Within ML-r2SCAN shifted to the HSE06 gap, triclinic Sn₂CuSr₂F₁₄ (#2) is found to have a Δn(589 nm) of 0.026.